ML-DFT-r2SCAN predicts that Sc2Be3C3 [P63/mmc] has a formation energy of -0.5 eV/atom. ML-r2SCAN+rVV10 predicts that BiSb3S6 [P21/m] (remark: without LO-TO splitting) has a highest zone-center phonon of 334 cm-1. ML-DFT-HSE06 predicts that Zr3TiGe4O12 [P31c] has a static dielectric constant of 16. ML-HSE06+D3 gives CdSiTe3 [P3m1] a predicted band gap of 0.0 eV. ML-DFT-r2SCAN predicts that HfLa2Zn [P4/mmm] has a formation energy of 0.0 eV/atom. ML-r2SCAN+rVV10 predicts that TbIrSn [P-62m] has a shear modulus of 50 GPa. ML-r2SCAN+rVV10 predicts that Tl2Hg2ZnS4 [Ibam] has a formation energy of -0.4 eV/atom. ML-DFT-r2SCAN predicts that MnSc3Zr4N8 [C222] has a bulk modulus of 231 GPa. ML-r2SCAN+rVV10 gives amorphous H49C10N16Si25 at 2.080 g/cm³ (remark: a learned potential made the glass) a Young's modulus of 85 GPa. ML-r2SCAN with HSE06 band edges gives the CoSi/GaN (0001) interface (remark: this method failed a lab check) an electron barrier of 0.8 eV. ML-DFT-r2SCAN gives V12Ga4Fe3Co [P3] a plasma frequency of 1.8 eV. ML-DFT-r2SCAN predicts that Hf3Ti7ZnMo [I4/m] has a predicted band gap of 0.0 eV.